Surrogate-model predictions

Calculations on a nearest-neighbor Mo_Ge–V_O pair in rutile GeO2 with estimated HSE06 yield an E_bind for (Mo_Ge-V_O) (q = +4) formed from Mo_Ge (q = +2) + V_O (q = +2) (isolated defects minus complex) of -1.51 eV. Calculations on a nearest-neighbor Co_i–O_i pair in 4H-SiC with ML-estimated HSE06 (remark: shallow levels aren't counted) yield a charge-state transition level (+/-) referenced to the VBM of 2.17 eV. With ML-predicted HSE06, we obtain for Ta on Ga's site next to interstitial Li in β-Ga2O3 (C2/m) an E_bind for neutral pair from neutral constituents (isolated defects minus complex) of 0.12 eV. With surrogate HSE06, we obtain for a nearest-neighbor Y_La–Ni_i pair in A-La2O3 (remark: shallow levels aren't counted) a charge-state transition level (-/2-) referenced to the VBM of 5.05 eV.